Approximate values from a learned model for possibly hypothetical materials.

ML-r²SCAN run on Al₂GeSe₄ in P3̄m1, trigonal finished: vibrational Helmholtz energy A_vib at 50 K = 31.0 meV per atom
ML-r²SCAN+rVV10 run on Sb4AsN7O4 in R-3m finished: vibrational Helmholtz energy A_vib at 50 K = 76.7 meV per atom